These calculated values have been blurred a little, so none is exact

ferroelectric orthorhombic hafnium oxide, La–Ta defect pair (La(Hf)–Ta(Hf)) by approximate HSE06 (remark: the host may rearrange around La_Hf–Ta_Hf(+2); the host may rearrange around La_Hf(+1)) => Eb ((La(Hf)-Ta(Hf))^{2+} formed from La(Hf)^{+} + Ta(Hf)^{+}, positive = bound) -0.05 eV
4H-silicon carbide, Cl replacing C by approximate HSE06 => ε(+/0) − Ev 2.9 eV
alpha-gallium nitride, Fe–F defect pair (Fe(Ga)–F(i)) by approximate HSE06 (remark: Fe_Ga–F_i(+1) can rearrange into a lower defect; Fe_Ga–F_i can rearrange into a lower defect) => ε(+/0) − Ev 0.22 eV
sapphire (alumina), C–O defect pair (C(Al)–O(i)) by approximate HSE06 => Eb ((C(Al)-O(i))^{2+} formed from C(Al)^{+} + O(i)^{+}, positive = bound) 1.52 eV